A H(S) center in Y2OS2 (space group P21/c) was studied in ML-HSE06 hybrid DFT (remark: further charges may be stable), where its transition level ε(0/+) measured from the VBM equals 2.93 eV.